According to ML-r2SCAN, ScNbFeNi [R-3m] has a mass density of 6.92 g/cm^3.